Rough figures, taken from calculations and perturbed at random.

The approximate DFT (r2SCAN) prediction for the lowest energy found relative to the nearest-neighbour configuration for defects 4.6 Å apart in charge state -4 of the C–Ca complex (CO–CaHf) in m-hafnium(IV) oxide is -0.9 eV.
Note on the Al–As complex (AlC–AsC) in diamond (carbon): lowest energy found relative to the nearest-neighbour configuration for defects 2.52 Å apart in charge state 0 with approximate DFT (r2SCAN) is -1.47 eV.
Applied to the N–vacancy complex (NS–VS) in 2H-tungsten(IV) sulfide (P63/mmc), approximate DFT (r2SCAN) gives the lowest energy found relative to the nearest-neighbour configuration for defects 4.74 Å apart in charge state -1 as about 0.1 eV.
Approximate DFT (r2SCAN) puts the lowest energy found relative to the nearest-neighbour configuration for defects 3.64 Å apart in charge state +1 for the Na–vacancy complex (NaMg–VO) in rock-salt magnesium monoxide at 0.4 eV.
In this work, the lowest energy found relative to the nearest-neighbour configuration for defects 4.47 Å apart in charge state -3 for the C–Y complex (CO–YZr) in m-zirconium(IV) oxide at the approximate DFT (r2SCAN) level is about -0.14 eV.
The predicted lowest energy found relative to the nearest-neighbour configuration for defects 4.54 Å apart in charge state +2 for the S–Si complex (SN–SiGa) in wurtzite gallium mononitride, using approximate DFT (r2SCAN), is about -0.56 eV.
